Machine-learning estimates, not calculations

Formula & System & Theory & Remark & Result \\
\hline
c-Si & Ca_Si-Co_i pair & surrogate HSE06 & shallow levels aren't counted & transition level above valence band (0/-1) 0.63 eV \\
3C-SiC & substitutional arsenic on the carbon sublattice beside an aluminum atom occupying a carbon site & ML-HSE06 & shallow levels aren't counted & ε(+1/0) referenced to the valence band edge 1.15 eV \\